# Surrogate-model predictions for real and hypothetical materials (not calculations)

When amorphous Si55B45 (density 2.637 g/cm³) is calculated with ML-r²SCAN+rVV10 (remark: a learned potential made the glass), the Young's modulus is 182 GPa. We ran ML-r²SCAN+rVV10 on amorphous P59Si41 oxide (remark: a learned potential made the glass) and found that its Young's modulus is 56 GPa. We ran ML-r²SCAN+rVV10 on amorphous Si0.92Al0.08O1.43N0.36 (remark: a learned potential made the glass) and found that its Young's modulus is 102 GPa. We ran ML-r²SCAN+rVV10 on amorphous Fe60Sn40 oxynitride with 50% N (remark: a learned potential made the glass) and found that its Young's modulus is 110 GPa. We ran ML-r²SCAN+rVV10 on amorphous Ge26Te59S15 (remark: a learned potential made the glass) and found that its Young's modulus is 19.9 GPa. We ran ML-r²SCAN+rVV10 on amorphous (Ta2O5)0.695(BaO)0.305 (remark: a learned potential made the glass) and found that its Young's modulus is 77 GPa. When amorphous Si80Sr20 oxynitride with 50% N is calculated with ML-r²SCAN+rVV10 (remark: a learned potential made the glass), the Young's modulus is 118 GPa. When amorphous Sn65Ga24In11 oxide is calculated with ML-r²SCAN+rVV10 (remark: a learned potential made the glass), the Young's modulus is 128 GPa. When amorphous Nb0.53W0.47O1.92N0.54 is calculated with ML-r²SCAN+rVV10 (remark: a learned potential made the glass), the Young's modulus is 72 GPa. We ran ML-r²SCAN+rVV10 on amorphous Al45Si38Mo17 oxide (remark: a learned potential made the glass) and found that its Young's modulus is 79 GPa. We ran ML-r²SCAN+rVV10 on amorphous (SiO2)0.876(Li2O)0.124 (remark: a learned potential made the glass) and found that its Young's modulus is 66 GPa. When amorphous (Al2O3)0.204(ZrO2)0.381(Ta2O5)0.156(HfO2)0.259 is calculated with ML-r²SCAN+rVV10 (remark: a learned potential made the glass), the Young's modulus is 132 GPa.